Calculated results with some random noise added

According to approximate HSE06, Sr on Hf's site next to W on Hf's site in Hf0.5Zr0.5O2 in hafnia's polar orthorhombic form, with Hf and Zr in alternate (001) planes has a ε(-1/-2) − E_V of 3.75 eV.

According to approximate HSE06, Ag in place of one Zn atom next to a missing Zn atom in zinc-blende ZnS [F-43m] (remark: Ag_Zn–v_Zn can rearrange into a lower defect) has a transition level above valence band (-2/-3) of 2.3 eV.

At the approximate HSE06 level, a single Al atom replacing Si in the first coordination shell of one In atom in place of a host Si atom in Si-I shows a thermodynamic charge transition level (0/-1) from the valence band of 0.6 eV.

At the approximate HSE06 level, a single Nb atom replacing Zr next to one N atom in place of a host O atom in monoclinic ZrO2 [P21/c] shows a position of the 0/-1 level above the VBM of 3.82 eV.